| Crystal | Functional | φ_Bn [eV] |
|---|---|---|
| Zn (0001) on top of SiO2 (101) (α-cristobalite type) | ML-r²SCAN+rVV10 with HSE06 band edges | 3.63 |
| W (110) on top of rutile-structured MgF2 (100) | ML-r²SCAN+rVV10 with HSE06 band edges | 2.86 |
| Mg (0001) on top of Hf-terminated orthorhombic perovskite-structured SrHfO3 (101) | ML-r²SCAN+rVV10 with HSE06 band edges | 1.57 |
| Mo (110) on top of In2O3 (110) (bixbyite type) | ML-r²SCAN+rVV10 with HSE06 band edges | -0.58 |
| Bi (0001) on top of SiO2 (0001) (quartz type) | ML-r²SCAN+rVV10 with HSE06 band edges | 2.09 |
| Zn (0001) on top of cubic perovskite-structured KTaO3 (110) | ML-r²SCAN+rVV10 with HSE06 band edges | -0.46 |
| Mo (110) on top of bixbyite-structured Y2O3 (110) | ML-r²SCAN+rVV10 with HSE06 band edges | 1.75 |
| Sn (100) on top of Ti-terminated orthorhombic perovskite-structured CaTiO3 (010) | ML-r²SCAN+rVV10 with HSE06 band edges | 0.35 |
| Mo (110) on top of A-type sesquioxide-structured La2O3 (0001) | ML-r²SCAN+rVV10 with HSE06 band edges | 1.34 |
| Mg (0001) on top of cubic perovskite-structured KTaO3 (110) | ML-r²SCAN+rVV10 with HSE06 band edges | -0.61 |
| Pd (111) on top of orthorhombic perovskite-structured NaTaO3 (001) | ML-r²SCAN+rVV10 with HSE06 band edges | 0.81 |
| TiN (001) on top of bixbyite-structured Sc2O3 (110) | ML-r²SCAN+rVV10 with HSE06 band edges | 1.50 |